Machine-learning estimates, not calculations

formula, case, theory, result
silicon, Ru_Si–V_Si complex [+2], ML-r2SCAN, migration energy 1.98 eV
GeO2, "Mo_i carrying total charge +4, rutile", surrogate HSE06, migration enthalpy 1.86 eV